Machine-learning estimates, not calculations

We ran ML-predicted HSE06 on a defect pair of a selenium dopant on a carbon site and a gold dopant on a carbon site in zinc-blende carborundum and found that its pair binding energy for Au_C⁻³ + Se_C⁺² -> (Au_C-Se_C)⁻¹ (positive = bound) is 2.14 eV.
When As_i migration in scandium(III) oxide in Ia-3, No. 206 (bixbyite, +3 charge state) is calculated with ML-predicted HSE06, the migration barrier is 2.03 eV.
We ran ML-estimated r²SCAN on migration of the S_As–Vac_As pair in aluminium arsenide in F-43m, No. 216 (zinc-blende, -1 charge state) and found that its migration barrier is 2.66 eV.
When Li on Hf's site next to a vacancy of O in HfZrO4 in Pc (an ordered alloy) is calculated with ML-HSE06 (remark: shallow levels aren't counted), the (−2/−3) thermodynamic transition level above the valence band edge is 4.9 eV.
When Pt_i migration in gallia in C2/m, No. 12 (β-phase, +1 charge state) is calculated with ML-estimated r²SCAN, the migration barrier is 0.59 eV.
We ran ML-predicted HSE06 on a defect pair of an interstitial fluorine atom and a gallium dopant on a lanthanum site in hexagonal lanthanum(III) oxide and found that its pair binding energy for Ga_La⁺¹ + F_i⁰ -> (Ga_La-F_i)⁺¹ (positive = bound) is 0.63 eV.
When a defect pair of an interstitial sodium atom and a molybdenum dopant on a silicon site in zircon-type hafnium orthosilicate is calculated with ML-estimated HSE06 (remark: shallow levels aren't counted), the (+2/+1) thermodynamic transition level above the valence band edge is 3.29 eV.
We ran surrogate HSE06 on a defect pair of an iron dopant on an indium site and a silver dopant on an indium site in CuAu-I ordered In0.5Ga0.5As in P-4m2, No. 115 (an ordered alloy) and found that its pair binding energy for Ag_In⁰ + Fe_In⁰ -> (Ag_In-Fe_In)⁰ (positive = bound) is 0.15 eV.
We ran surrogate HSE06 on a defect pair of a scandium dopant on an indium site and an arsenic dopant on an indium site in bixbyite indium sesquioxide and found that its pair binding energy for As_In⁺² + Sc_In⁰ -> (As_In-Sc_In)⁺² (positive = bound) is 0.21 eV.
We ran ML-HSE06 on a defect pair of an interstitial hydrogen atom and a magnesium dopant on a beryllium site in α-beryllia (remark: shallow levels aren't counted) and found that its (+1/−1) thermodynamic transition level above the valence band edge is 5.3 eV.
When Lu_i migration in yttrium(III) oxide in Ia-3, No. 206 (bixbyite, +3 charge state) is calculated with ML-predicted HSE06, the migration barrier is 1.89 eV.
When a defect pair of a sulfur dopant on a germanium site and a chromium dopant on a germanium site in zinc-blende Si0.5Ge0.5 (an ordered alloy) is calculated with surrogate HSE06 (remark: shallow levels aren't counted), the (+1/0) thermodynamic transition level above the valence band edge is 0.69 eV.
We ran surrogate HSE06 on a defect pair of a tantalum dopant on a molybdenum site and a tantalum dopant on a molybdenum site in 2H-molybdenum(IV) sulfide in P63/mmc, No. 194 and found that its pair binding energy for EF at midgap (positive = bound) is -0.54 eV.
We ran surrogate HSE06 on a defect pair of an interstitial beryllium atom and an indium dopant on a zinc site in wurtzite zinc(II) oxide and found that its pair binding energy for neutral defects (positive = bound) is -0.57 eV.
When interstitial vanadium diffusion in boron monoarsenide in F-43m, No. 216 (zinc-blende, neutral) is calculated with surrogate r²SCAN, the migration barrier is 2.52 eV.
When a defect pair of an interstitial beryllium atom and a fluorine dopant on an oxygen site in m-hafnium dioxide is calculated with estimated HSE06, the pair binding energy for F_O⁺¹ + Be_i⁺² -> (F_O-Be_i)⁺³ (positive = bound) is -0.45 eV.